# Learned estimates of DFT results for materials that may not exist (not first-principles results)

ML-r2SCAN+rVV10 with HSE06 band edges run on Tl (10-10)/BiOCl monolayer junction (remark: this method failed a lab check) finished: electron barrier height = -0.38 eV
ML-r2SCAN+rVV10 with HSE06 band edges run on monolayer GeS on Mo(111) (remark: this method failed a lab check) finished: electron barrier height = 1.08 eV
ML-r2SCAN+rVV10 with HSE06 band edges run on Cr (110)/ZrS2 monolayer junction (remark: this method failed a lab check) finished: electron barrier height = 0.65 eV
ML-r2SCAN+rVV10 with HSE06 band edges run on NiSi2 (110)/WSi2N4 monolayer junction (remark: this method failed a lab check) finished: electron barrier height = 1.58 eV
ML-r2SCAN+rVV10 with HSE06 band edges run on Rh (111)/PtS2 monolayer junction (remark: this method failed a lab check) finished: electron barrier height = 1.30 eV
ML-r2SCAN+rVV10 with HSE06 band edges run on monolayer ZrSe2 on Ag(110) (remark: this method failed a lab check) finished: electron barrier height = 0.22 eV
ML-r2SCAN+rVV10 with HSE06 band edges run on Pb (100)/SnSe monolayer junction (remark: this method failed a lab check) finished: electron barrier height = 0.65 eV
ML-r2SCAN+rVV10 with HSE06 band edges run on 1T-TaS2/SnSe monolayer junction (remark: this method failed a lab check) finished: electron barrier height = 1.49 eV
ML-r2SCAN+rVV10 with HSE06 band edges run on NbSe2/SnSe monolayer junction (remark: this method failed a lab check) finished: electron barrier height = 1.55 eV
ML-r2SCAN+rVV10 with HSE06 band edges run on MoSi2 (110)/Sb2Te3 monolayer junction (remark: this method failed a lab check) finished: electron barrier height = -0.24 eV
ML-r2SCAN+rVV10 with HSE06 band edges run on monolayer WSSe (Se side down) on VN(100) (remark: this method failed a lab check) finished: electron barrier height = 0.57 eV
ML-r2SCAN+rVV10 with HSE06 band edges run on NiAl (110)/HfS2 monolayer junction (remark: this method failed a lab check) finished: electron barrier height = 0.31 eV
ML-r2SCAN+rVV10 with HSE06 band edges run on monolayer WSSe (S side down) on Y(10-10) (remark: this method failed a lab check) finished: electron barrier height = 0.76 eV
ML-r2SCAN+rVV10 with HSE06 band edges run on monolayer Bi2Te3 on VSe2 (remark: this method failed a lab check) finished: electron barrier height = 0.03 eV
ML-r2SCAN+rVV10 with HSE06 band edges run on ZrN (100)/WS2 monolayer junction (remark: this method failed a lab check) finished: electron barrier height = 0.20 eV
ML-r2SCAN+rVV10 with HSE06 band edges run on Zn (10-10)/TiS3 monolayer junction (remark: this method failed a lab check) finished: electron barrier height = 0.21 eV
ML-r2SCAN+rVV10 with HSE06 band edges run on NiTe2/Bi2Se3 monolayer junction (remark: this method failed a lab check) finished: electron barrier height = -0.62 eV
ML-r2SCAN+rVV10 with HSE06 band edges run on monolayer HfSe2 on NiSi2(111) (remark: this method failed a lab check) finished: electron barrier height = 0.28 eV
ML-r2SCAN+rVV10 with HSE06 band edges run on monolayer Bi2Se3 on ZrN(100) (remark: this method failed a lab check) finished: electron barrier height = -0.89 eV
ML-r2SCAN+rVV10 with HSE06 band edges run on graphite/SnSe2 monolayer junction (remark: this method failed a lab check) finished: electron barrier height = 0.19 eV
ML-r2SCAN+rVV10 with HSE06 band edges run on Sn (100)/arsenene monolayer junction (remark: this method failed a lab check) finished: electron barrier height = 0.70 eV
ML-r2SCAN+rVV10 with HSE06 band edges run on monolayer α-In2Se3 (tetrahedral In down) on Ni(100) (remark: this method failed a lab check) finished: electron barrier height = 0.23 eV
ML-r2SCAN+rVV10 with HSE06 band edges run on monolayer SnSe on Tl(10-10) (remark: this method failed a lab check) finished: electron barrier height = 0.50 eV
ML-r2SCAN+rVV10 with HSE06 band edges run on TaC (100)/PdSe2 monolayer junction (remark: this method failed a lab check) finished: electron barrier height = 0.77 eV
ML-r2SCAN+rVV10 with HSE06 band edges run on monolayer WSi2N4 on Mo(110) (remark: this method failed a lab check) finished: electron barrier height = 0.34 eV
ML-r2SCAN+rVV10 with HSE06 band edges run on monolayer Bi2Te3 on Tl(10-10) (remark: this method failed a lab check) finished: electron barrier height = -0.81 eV
ML-r2SCAN+rVV10 with HSE06 band edges run on IrO2 (110)/ZrNCl monolayer junction (remark: this method failed a lab check) finished: electron barrier height = 1.24 eV
ML-r2SCAN+rVV10 with HSE06 band edges run on As (0001)/WS2 monolayer junction (remark: this method failed a lab check) finished: electron barrier height = 0.55 eV
ML-r2SCAN+rVV10 with HSE06 band edges run on ZrSiS/ZrS2 monolayer junction (remark: this method failed a lab check) finished: electron barrier height = 0.28 eV
ML-r2SCAN+rVV10 with HSE06 band edges run on Fe (100)/α-In2Se3 monolayer (octahedral In down) junction (remark: this method failed a lab check) finished: electron barrier height = 0.00 eV
ML-r2SCAN+rVV10 with HSE06 band edges run on VTe2/WSSe monolayer (S side down) junction (remark: this method failed a lab check) finished: electron barrier height = 0.84 eV
ML-r2SCAN+rVV10 with HSE06 band edges run on TiN (100)/SnS2 monolayer junction (remark: this method failed a lab check) finished: electron barrier height = 0.13 eV